Learned estimates of DFT results for real and hypothetical materials (not calculations)

crystal, theory, work function of the film minus that of the substrate [eV]
Fm-3m Pb (100) deposited on Fm-3m Pt (111), ML-r²SCAN+rVV10, -1.98
Pm-3m CuAu3 (111) deposited on P2_1/c MoO2 (010), ML-r²SCAN+rVV10, -0.91
P6/mmm NdGa2 (0001) deposited on Fm-3m PaN (100), ML-r²SCAN+rVV10, 1.71
Im-3m Ra (110) deposited on P6/mmm MgB2 (0001), ML-r²SCAN+rVV10, -3.48
I-4 Ni3P(100) on P4/mcc NbTe4(100), ML-r²SCAN+rVV10, -0.06
"R-3m Ti5Al2C3(0001) on Fm-3m Au(110), fit 4", ML-r²SCAN+rVV10, -0.29
"Fm-3m TiN (100) deposited on I4/mmm Pa (101), coincidence cell 3", ML-r²SCAN+rVV10, -0.74
"Pm-3m Ti3AlC (100) deposited on I4/mmm MoSi2 (101), coincidence cell 3", ML-r²SCAN+rVV10, -0.80
Im-3m Ir3Ge7(100) on Pmn21 TaIrTe4(001), ML-r²SCAN+rVV10, 0.09
"P6_3/mmc Hf2S (0001) deposited on I4/mmm HfH2 (101), coincidence cell 2", ML-r²SCAN+rVV10, 0.77
P63/mcm Zr5Si3(10-10) on Fm-3m Al(100), ML-r²SCAN+rVV10, -0.75
Pnnm CuSe2 (010) deposited on Cmcm ScGe2 (010), ML-r²SCAN+rVV10, 1.68
Pm-3n V3Sn (100) deposited on P4_2/mnm CrO2 (110), ML-r²SCAN+rVV10, -2.26
"P2_1/c Co2Al9 (001) deposited on P-42_1c Pd4S (001), coincidence cell 3", ML-r²SCAN+rVV10, -0.43
"P63/mmc NiSb(0001) on P-6m2 WN(0001), fit 2", ML-r²SCAN+rVV10, -0.81
"Fm-3m Pt(111) on Pm-3m MgAu(110), fit 2", ML-r²SCAN+rVV10, 1.67
Pm-3m Cu3Au (100) deposited on I4/mmm In (101), ML-r²SCAN+rVV10, 0.62
"I4_1/amd Mo2N (100) deposited on Pnma PtGe (011), coincidence cell 4", ML-r²SCAN+rVV10, -0.86
P6_3/mmc Mg (0001) deposited on I4_1md NbP (101), ML-r²SCAN+rVV10, -0.88
P63/mmc NbSe2(0001) on P63/mmc Ti2AlC(0001), ML-r²SCAN+rVV10, 1.01
"P6/mmm HfB2 (10-11) deposited on P6_3/mmc Ru (10-10), coincidence cell 2", ML-r²SCAN+rVV10, -0.54
"C2/c Cu6Sn5 (110) deposited on P-62m TaN (11-20), coincidence cell 4", ML-r²SCAN+rVV10, -1.54
"P4/mmm FePd (001) deposited on Pnma Cr3C2 (001), coincidence cell 3", ML-r²SCAN+rVV10, -0.31
Pnma PtGe (001) deposited on Im-3m Fe (110), ML-r²SCAN+rVV10, -0.26